Learned estimates of DFT results.

ML-r²SCAN+rVV10 with HSE06 band edges run on Fm-3m SnF3 (100)/R3m GeTe (11-20) finished: valence band discontinuity ΔEv (positive if higher in SnF3) = -3.10 eV
ML-r²SCAN+rVV10 with HSE06 band edges run on C2/m AlWO4 (20-1)/Cmc21 K2S3 (010) finished: valence band discontinuity ΔEv (positive if higher in AlWO4) = -1.18 eV
ML-r²SCAN+rVV10 with HSE06 band edges run on P-3m1 Hf2N2S (01-11)/P-4m2 CdZnTe2 (001) [zincblende (100)] finished: valence band discontinuity ΔEv (positive if higher in Hf2N2S) = -0.76 eV
ML-r²SCAN+rVV10 with HSE06 band edges run on I4/mmm Ba2PbO4 (001)/Pca21 HfO2 (100) finished: valence band discontinuity ΔEv (positive if higher in Ba2PbO4) = 0.32 eV